Estimates from a network trained on simulations for possibly hypothetical materials (not first-principles results)

| Compound | Space group | Method | Remark | Result |
|---|---|---|---|---|
| Ho₂TeSe₂ | P4₂/mnm | ML-DFT-HSE06 | 4f levels left out | estimated electronic band gap 1.94 eV |
| LiAu2Cu2 | Amm2 | ML-DFT-r2SCAN | - | bulk resistivity at room temperature 6.2 μΩ·cm |